ML estimates for materials that may not exist (not simulated directly)

We ran ML-r2SCAN+rVV10 on trigonal CsRb2Sr3Cl9 [P-3m1] and found that its average electron effective mass is 0.44 mₑ.
We ran ML-r2SCAN meta-GGA on LaCrO4F [C2/m] and found that its average electron effective mass is 3.0 mₑ.
When tetragonal Na2Sr4(O2)5 [P4/m] is calculated with ML-r2SCAN meta-GGA, the average electron effective mass is 1.07 mₑ.
When CrTi2Cl7 [P21/m] is calculated with ML-r2SCAN+U+rVV10, the average electron effective mass is 10.1 mₑ.
We ran ML-r2SCAN+rVV10 on C24H32FeN2O10 [R-3m] and found that its average electron effective mass is 7.3 mₑ.
We ran ML-r2SCAN meta-GGA on Mg6GeO8 [Fm-3m] and found that its average electron effective mass is 0.40 mₑ.
We ran ML-r2SCAN+rVV10 on Rb3Ca9Sb3Te3Se5 [Cmce] and found that its average electron effective mass is 0.62 mₑ.
When trigonal Ti2SnO6 [P-31m] is calculated with ML-r2SCAN meta-GGA, the average electron effective mass is 0.86 mₑ.